## LaInO3 (lanthanum indate) [R-3c], (10-14)-oriented surface, from the bulk band edges
ML-HSE06 results
E_vac − E_VBM: 6.82 eV

## NiFe2Sb2(PO4)6 [R-3], (10-14) surface, from the bulk band edges
ML-r2SCAN+U results
E_vac − E_VBM: 8.18 eV

## (10-1) Ru1 S3 Ti1 surface [Pm], from the bulk band edges
ML-HSE06 results
E_vac − E_VBM: 5.63 eV

## (100) BaCl2·H2O surface [Pnma], from the bulk band edges
ML-HSE06 results
E_vac − E_VBM: 7.76 eV

## (010) Pb1 Pt1 S1 surface [Pca2_1], from the bulk band edges
ML-r2SCAN results
E_vac − E_VBM: 5.48 eV

## (010) K9 O9 Tc2 Te1 surface [Pmn2_1], from the bulk band edges
ML-r2SCAN results
E_vac − E_VBM: 1.82 eV

## Ba2MgWO6 (barium magnesium tungstate) [Fm-3m], (100)-oriented surface, from the bulk band edges
ML-r2SCAN+U results
E_vac − E_VBM: 4.19 eV

## (001) Br12 Ru1 V2 surface [P2_12_12_1], from the bulk band edges
ML-HSE06 results
E_vac − E_VBM: 7.45 eV

## (101) Br16 Mg6 Mn1 Pb1 surface [P2_1/c], from the bulk band edges
ML-HSE06 results
E_vac − E_VBM: 7.33 eV

## (011) Ag1 Au1 F5 surface [P-1], from the bulk band edges
ML-r2SCAN results
E_vac − E_VBM: 8.29 eV

## LiSeCN [Pnma], (100) surface, from the bulk band edges
ML-HSE06 results
E_vac − E_VBM: 6.29 eV

## (150) ordered Mg0.5Hg0.5Se surface [Cmmm], from the bulk band edges
ML-r2SCAN results
E_vac − E_VBM: 5.95 eV

## MgSc2O4 [Fd-3m], (100) surface, from the bulk band edges
ML-r2SCAN results
E_vac − E_VBM: 6.17 eV

## (20-1) C4H12ORe surface [C2/c], from the bulk band edges
ML-HSE06 results
E_vac − E_VBM: 5.03 eV

## (011) K1 O12 Pu3 Rb4 surface [Immm], from the bulk band edges
ML-HSE06 results
E_vac − E_VBM: 5.01 eV

## (110) O27 Pb1 Sr26 surface [Fm-3m], from the bulk band edges
ML-r2SCAN results
E_vac − E_VBM: 3.49 eV